Estimates, from a fitted model

The ML-estimated band-gap energy of Gd10S14O is roughly 3.1 electronvolts.
In Ag2 Bi1 Cs1 Se3, ML-estimated fundamental gap is 0.17 eV.
Typical value at room temperature, ML-estimated energy gap of La3CuSnSe7: 1.8 eV
The ML-estimated band gap energy of Mn3Al6FePb3S16 is roughly 2.0 electron-volts.
As a reference point, Ba1 Fe1 Nd2 O5 has an ML-estimated band gap of 0.94 eV.
-- ML-estimated band gap of Lu0.8Tm0.2VO4 is 3.82 electronvolts
Exercise 4. Use the fact that the ML-estimated fundamental band gap of B1 C1 Na1 is 1.5 eV.
At room temperature, Mg2Ga0.1B0.9N2Cl has an ML-estimated bandgap of 5.1 eV.
At room temperature, ordered CdTe0.5Se0.5 has an ML-estimated E_g of 1.45 eV.
ML-estimated bandgap of In0.31Al0.69N is 3.65 electron volts at RT.
Correction: the ML-estimated band gap of In0.01Al0.99Sb is 1.85 electron volts.
Short answer: ML-estimated band gap of CsAg2VSe4 is 0.54 eV.
Regarding Sr0.85Ba0.15SiN2, its ML-estimated forbidden gap is 4.1 electron-volts.
The ML-estimated band gap of Ni2Te2.9S0.1O8 (room temperature) is 4.2 electronvolts.
Yes — the room-temperature ML-estimated band gap of C3 F4 I9 O1 P1 Te1 is 2.28 electron volts.
The ML-estimated band gap of CuSnS2 is 1.27 electron volts at ambient temperature.